Values estimated by a neural network for possibly hypothetical materials (not first-principles results).

Within ML-r²SCAN, C4 N4 Na2 Pd1 (space group P2₁/c) is found to have a r2SCAN Eg w/o SOC of 3.6 eV. Within ML-r²SCAN, FrRbHfI2Br4 (space group C2/m) is found to have a r2SCAN Eg w/o SOC of 3.0 eV. Ca4 O1 P1 Sb1 (space group Pca2₁) was studied in ML-r²SCAN, where its r2SCAN Eg w/o SOC equals 1.5 eV. Within ML-r²SCAN, CsLuGeSe3 (space group P21/m) is found to have a r2SCAN Eg w/o SOC of 1.2 eV.